Crystal; Space group; Method; Result
PbMgSi2O6; P42/mnm; ML-HSE06; predicted Eg (with SOC) 4.56 eV
aluminum niobate; C2/m; ML-r2SCAN; polaronic binding energy of a conduction electron 321 meV